Estimated by a model fitted to DFT

estimated HSE06 gives a nearest-neighbor pair of an extra, interstitial Cu atom and Mo at a Ca site in CaF2 [Fm-3m] (remark: shallow levels aren't counted) a +3/+2 ionization level above the VBM of 3.82 eV.
ML-estimated r2SCAN predicts that Sr(C) diffusing via V(C) [-4] in SiC (3C) has a migration energy of 4.37 eV.
ML-HSE06 gives a N atom at an interstitial site beside Sn on the Si site in α-quartz SiO2 an association energy for Sn_Si(0) + N_i(0) → Sn_Si–N_i(0) of 0.37 eV.
ML-predicted HSE06 gives the Re_Sn-Ti_Sn complex in rutile SnO2 (remark: shallow levels aren't counted) an energy of the +3/+2 transition above the valence band top of 1.76 eV.
ML-predicted HSE06 gives a complex of a Cd atom occupying a Ga site and Zr replacing a Ga atom in wurtzite GaN [P63mc] (remark: shallow levels aren't counted) a transition level above valence band (+1/0) of 0.07 eV.
ML-estimated HSE06 predicts that As_i in charge state +3 in AlN (wurtzite) has an energy barrier for diffusion (excluding formation) of 1.68 eV.
ML-predicted HSE06 predicts that an extra C atom between lattice sites next to one F atom in place of a host O atom in rutile TiO2 has a binding energy in the neutral charge state of 0.4 eV.
ML-estimated HSE06 gives an empty Ge lattice site immediately neighbouring a vacancy on the Ge sublattice in quartz-type GeO2 a binding energy (positive if they attract) (v_Ge(-2) + v_Ge(-2) → v_Ge–v_Ge(-4)) of -0.03 eV.
ML-predicted HSE06 predicts that Be on the Al site next to a vacancy on the O site in corundum (Al2O3) has a binding energy (positive if they attract) (between neutral defects) of 3.97 eV.
ML-HSE06 gives an O_i interstitial beside the In vacancy in c-In2O3 (remark: shallow levels aren't counted) a -1/-3 level, VBM-referenced of 2.53 eV.
estimated r2SCAN gives Cr migration by the interstitial mechanism in BN [F-43m] (zinc-blende, charge +2) a migration barrier of 2.54 eV.
ML-estimated r2SCAN predicts that Se_int carrying total charge 0 in crystalline InGaZnO4, with Ga and Zn ordered in rows has an activation energy for migration of 0.6 eV.